compound, space group, functional, estimated energy band gap [eV]
O8Rb2Sc4Zn, #166, ML-HSE06, 5.1